Approximate values from a learned model for possibly hypothetical materials (not first-principles results).

With ML-r2SCAN with HSE06 band edges, we obtain for O on F's site in YSeF (space group P21/m) (in the growth that favours it most) (remark: further charges may be stable) a formation energy with Fermi level in mid gap of -0.1 eV.

Calculations on a hafnium-on-cesium antisite defect in HfNiCsS₃ (space group P-1, #2) (in the growth regime where the defect forms most readily) with ML-r2SCAN with HSE06 band edges (remark: further charges may be stable) yield a formation energy with Fermi level in mid gap of 3.1 eV.

With an ML model of the study of a defect (r2SCAN+rVV10, against HSE06's band edges), we obtain for hydrogen at an interstitial site in WSe₂ (tungsten diselenide) (space group P6₃/mmc, #194) (remark: further charges may be stable) a defect's formation energy in mid-gap, under the growth that favours it of 1.7 eV.

Calculations on a lithium-on-beryllium substitution in K₂H₄Be₂O₅ (space group P4₂/mnm, #136) (in the growth regime where the defect forms most readily) with ML-r2SCAN with HSE06 band edges (remark: further charges may be stable) yield a formation energy with Fermi level in mid gap of 0.0 eV.

With ML-r2SCAN with HSE06 band edges, we obtain for an arsenic-on-sulfur substitution in NbCuS₃ (space group Pnma, #62) (in the growth regime where the defect forms most readily) (remark: further charges may be stable) a formation energy with Fermi level in mid gap of 1.4 eV.

With ML-r2SCAN with HSE06 band edges, we obtain for a phosphorus-on-sulfur substitution in tetragonal copper(I) sulfide (in the growth regime where the defect forms most readily) (remark: further charges may be stable) a formation energy with Fermi level in mid gap of 0.7 eV.

With ML-r2SCAN+rVV10 with HSE06 band edges, we obtain for an arsenic-on-tellurium substitution in Ga₂Te₃ (gallium(III) telluride) (space group Cc, #9) (in the growth regime where the defect forms most readily) (remark: further charges may be stable) a formation energy with Fermi level in mid gap of 0.3 eV.

Calculations on nitrogen at an interstitial site in ScCuSrSe₃ (space group P2₁/m, #11) (in the growth regime where the defect forms most readily) with ML-r2SCAN with HSE06 band edges (remark: further charges may be stable) yield a formation energy with Fermi level in mid gap of 3.1 eV.

Calculations on a boron-on-oxygen substitution in Sr₂GeO₄ (strontium orthogermanate) (space group P2₁/c, #14) (in the growth regime where the defect forms most readily) with ML-r2SCAN with HSE06 band edges (remark: further charges may be stable) yield a formation energy with Fermi level in mid gap of 3.5 eV.

Calculations on a phosphorus-on-lutetium substitution in LuNbO₄ (lutetium niobate) (space group I4₁/a, #88) (in the growth regime where the defect forms most readily) with ML-r2SCAN with HSE06 band edges (remark: further charges may be stable) yield a formation energy with Fermi level in mid gap of 1.4 eV.

With an ML model of the study of a defect (r2SCAN, against HSE06's band edges), we obtain for hydrogen at an interstitial site in TlBiTe₂ (thallium bismuth telluride) (space group R-3m, #166) (remark: further charges may be stable) a defect's formation energy in mid-gap, under the growth that favours it of 1.6 eV.

Calculations on interstitial H in Cu5Be2B5Te12 (space group I-4) with an ML model of the study of a defect (r2SCAN+rVV10, against HSE06's band edges) (remark: further charges may be stable) yield a defect's formation energy in mid-gap, under the growth that favours it of 1.0 eV.